Q: What does ML-r2SCAN+rVV10 give for rhombohedral Sr3InY3Te8 (R-3m, no. 166)?
A: The E_f is -1.6 eV/atom.

Task: estimate the ML-r2SCAN+rVV10 result for GaSb2Te (P4/mmm).
Answer: E_f 0.0 eV/atom